Estimates, from a fitted model

Columns: ML-estimated shear modulus [gigapascals]; ML-estimated thermal conductivity [W/(m K)]; ML-estimated Debye temperature θ_D [K]; ML-estimated bulk modulus B [GPa]; ML-estimated enthalpy of formation [eV/atom]
MgB1.19C0.81: 100, 31, 887, 134, -0.21
KAlGe3O8: 35, 2.6, 422, 66, -2.3
Nb0.82Ti0.18FeSb: 80, 9, 380, 151, -0.36
Fe2CSe: 40, 8, 304, 78, -0.09